Surrogate-model predictions for known or invented materials (not simulated directly):

We ran an ML model of a dielectric-dependent hybrid + spin-orbit coupling on the KSb0.25Nb0.75O3/KTaO3 heterojunction on a (001) KNbO3 substrate (remark: this method failed a lab check) and found that its hole barrier from the first layer into the second is -0.02 eV.

When PbTiO3/KNb0.75Sb0.25O3 on PrScO3(001) is calculated with an ML model of a dielectric-dependent hybrid + spin-orbit coupling (remark: this method failed a lab check), the hole barrier from the first layer into the second is 1.15 eV.